Learned estimates of DFT results for real and hypothetical materials (not calculations)

With ML-r2SCAN+rVV10, we obtain for amorphous As28Sb8Te32Se32 (remark: a learned potential made the glass) a formation energy E$_f$ of 0.0 eV per atom.
Calculations on HfTeP$_4$S$_6$ in P4/n, no. 85 with ML-r²SCAN yield a hole effective mass of 1.8 m₀.
With ML-r2SCAN+rVV10 with HSE06 band edges, we obtain for Fm-3m CaF2(111) on P-1 Te3SeO8(001), fit 2 a VBO (CaF$_2$ relative to Te$_3$SeO$_8$) of -2.6 eV.
With ML-r2SCAN+U+rVV10, we obtain for NaTlMnBr$_4$ (sodium thallium manganese bromide) in I$\bar{4}$, no. 82 a CBM effective mass of 3 m₀.
With ML-HSE06, we obtain for the (001) surface of AlMoO$_5$ (aluminum molybdenum oxide) in P4/n, no. 85 (from the bulk band edges) an ionisation energy of 9.2 eV.
With ML-r2SCAN+rVV10, we obtain for the TiH$_2$(101)/AlGa$_3$N$_4$(010) [wurtzite (11-20)] interface (remark: this method failed a lab check) a work of separation per unit area of 1.6 J m⁻².
Calculations on RbCo$_4$GaS$_8$ (rubidium cobalt gallium sulfide) in F$\bar{4}$3m, no. 216 with ML-r²SCAN yield a static k value of 13.
With ML-r2SCAN+rVV10, we obtain for the AuIn$_2$(111)–single-layer ZrNCl interface an unrelaxed work of adhesion of 0.3 J m⁻².
With ML-r²SCAN, we obtain for a largely disordered Sr electrode on SiO$_2$ (remark: a learned potential made the glass; this method failed a lab check) an EWF of 2.8 eV.
With ML-r2SCAN and r2SCAN+rVV10, we obtain for CaBeI$_4$ (calcium beryllium iodide) in P2$_1$/c, no. 14 a static k value of 6.0.
With ML-r²SCAN, we obtain for the (112) surface of LaBi$_{15}$O$_{24}$ (lanthanum bismuth oxide) in Pm, no. 6 a γ$_{surf}$ of 0.5 J m⁻².
Calculations on Y$_6$WTe$_2$ (yttrium tungsten telluride) in P$\bar{6}$2m, no. 189 with ML-r2SCAN+rVV10 yield an estimated E$_g$ of 0.0 eV.